Machine-learning estimates, not calculations

## hexagonal Sc5Ge3(0001)/tetragonal Th2N2Te(101)
estimated r²SCAN+rVV10 results
remark: this method failed a lab check: work of separation
separation work: 1.88 J m⁻²

## Pnna GeAsSe(001) on P-1 Mg2V2O7(010)
estimated r²SCAN+rVV10 results
separation work: 0.25 J m⁻²

## tetragonal Ti2N(210)/B2 PrHg(110)
estimated r²SCAN+rVV10 results
separation work: 2.28 J m⁻²

## cubic TmAu(110)/rhombohedral NaYS2(10-11)
estimated r²SCAN+rVV10 results
remark: this method failed a lab check: work of separation
separation work: 1.04 J m⁻²

## Pm-3n Nb3Au(100) on Pnnm FeP2(101)
estimated r²SCAN+rVV10 results
remark: this method failed a lab check: work of separation
separation work: 4 J m⁻²

## cubic YH2(111)/hexagonal CaAgAs(0001)
estimated r²SCAN+rVV10 results
remark: this method failed a lab check: work of separation
separation work: 0.68 J m⁻²

## full-Heusler Co2MnAl(111)/trigonal SrZn2P2(0001)
estimated r²SCAN+rVV10 results
remark: this method failed a lab check: work of separation
separation work: 2.96 J m⁻²

## cubic YMg(110)/tetragonal Mo2N(001)
estimated r²SCAN+rVV10 results
separation work: 3.03 J m⁻²

## cubic YZn(111)/α-GaF3(0001)
estimated r²SCAN+rVV10 results
remark: this method failed a lab check: work of separation
separation work: 3.77 J m⁻²

## Zr(0001) on a Ga2O3(11−20) (corundum type) substrate
estimated r²SCAN+rVV10 results
remark: this method failed a lab check: a work of adhesion's change between two substrates
ideal work of separation (W_sep): 3.97 J m⁻²

## hexagonal NbN(10-10)/tetragonal Ca4As2O(101)
estimated r²SCAN+rVV10 results
remark: this method failed a lab check: work of separation
separation work: 1.28 J m⁻²

## tetragonal TaP(001)/half-Heusler ThNiSn(100)
estimated r²SCAN+rVV10 results
remark: this method failed a lab check: work of separation
separation work: 3.44 J m⁻²

## Cmcm ZrSi2(010) on Fd-3m YNi2(100)
estimated r²SCAN+rVV10 results
separation work: 4.3 J m⁻²

## orthorhombic Ba3P4(010)/hexagonal K3Sb(10-11)
estimated r²SCAN+rVV10 results
separation work: 0.56 J m⁻²

## Pmmn Cu3Ge(001) on Pnma PdSi(101)
estimated r²SCAN+rVV10 results
separation work: 2.53 J m⁻²

## I4/m Ti5Te4(110) on Fd-3m YRh2(100)
estimated r²SCAN+rVV10 results
separation work: 1.79 J m⁻²